Within ML-DFT (r2SCAN), Mg4In12GaIr2Pd2 in I4mm is found to have an interband ε2 (2 eV) of 24.4.
Sr2Ca2Pd3 in C2/m was studied in ML-DFT (r2SCAN), where its volume equals 28.3 Å³/atom.